According to ML-r²SCAN, Pr2Y6Sc2Al16Ni7 (Fddd, No. 70) has a bulk modulus of 93 GPa.